Estimated by a model fitted to DFT

Task: estimate the ML-estimated r2SCAN+rVV10 result for P63/mmc K3Sb(10-10) on Fm-3m PbS(110).
Answer: work of separation per unit area 0.58 J m-2

Q: What does ML-estimated r2SCAN+rVV10 give for hexagonal C(0001) covered by Y5Si3(0001)?
A: The work of separation per unit area is 1.03 J m-2.

Q: What does ML-estimated r2SCAN+rVV10 give for La2Hf2O7(110) covered by LaTaO4(001)?
A: The work of separation per unit area is 1.23 J m-2.

Task: estimate the ML-estimated r2SCAN+rVV10 result for cubic GeTe(100) covered by ZnV2O6(001).
Answer: work of separation per unit area 0.26 J m-2

Q: What does ML-estimated r2SCAN+rVV10 give for SrSb2O6(11-20) covered by IrSi(010) (remark: this method failed a lab check: work of separation)?
A: The work of separation per unit area is 2.49 J m-2.

Task: estimate the ML-estimated r2SCAN+rVV10 result for P63/mmc Tc(0001) on P-31m Li2ZrF6(10-10) (remark: this method failed a lab check: work of separation).
Answer: work of separation per unit area 0.48 J m-2

Task: estimate the ML-estimated r2SCAN+rVV10 result for Nb3Te(100) covered by Ta(100).
Answer: work of separation per unit area 4.27 J m-2

Task: estimate the ML-estimated r2SCAN+rVV10 result for P63/mcm Y5Si3(0001) on P-3m1 CaMg2Bi2(0001) (remark: this method failed a lab check: work of separation).
Answer: work of separation per unit area 2.18 J m-2

Q: What does ML-estimated r2SCAN+rVV10 give for P63/mmc Zr(0001) on P-4m2 Si3Ge(112) [diamond structure (110)] (remark: this method failed a lab check: work of separation)?
A: The work of separation per unit area is 3.6 J m-2.

Q: What does ML-estimated r2SCAN+rVV10 give for I4/mcm Co2B(101) on P-3m1 SrZn2As2(10-11) (remark: this method failed a lab check: work of separation)?
A: The work of separation per unit area is 1.99 J m-2.

Task: estimate the ML-estimated r2SCAN+rVV10 result for the VC(110)/Ti(0001) interface (remark: this method has passed no lab check, and failed one on pairs that react).
Answer: interface separation energy 5.91 J m-2

Task: estimate the ML-estimated r2SCAN+rVV10 result for PdTe(10-10) covered by WC(10-10).
Answer: work of separation per unit area 1.54 J m-2

Q: What does ML-estimated r2SCAN+rVV10 give for NaInS2(10-11) covered by YCuS2(001)?
A: The work of separation per unit area is 0.54 J m-2.

Q: What does ML-estimated r2SCAN+rVV10 give for rhombohedral InSe(0001) covered by Co2MnSi(111) (remark: this method failed a lab check: work of separation)?
A: The work of separation per unit area is 1.54 J m-2.

Task: estimate the ML-estimated r2SCAN+rVV10 result for TiSi2(021) (Cmcm) covered by Tc(10-11).
Answer: work of separation per unit area 4.51 J m-2

Task: estimate the ML-estimated r2SCAN+rVV10 result for P6/mmm YSi2(11-20) on Fm-3m NaCl(110) (remark: this method failed a lab check: work of separation).
Answer: work of separation per unit area 0.37 J m-2